Neural-network predictions for real and hypothetical materials (not first-principles results)

We ran ML-DD-RSH-CAM on a Li_Mg center in MgCa4Si2N6 [Fddd, orthorhombic] (remark: further charges may be stable) and found that its (0/-1) CTL above the VBM is 0.81 eV.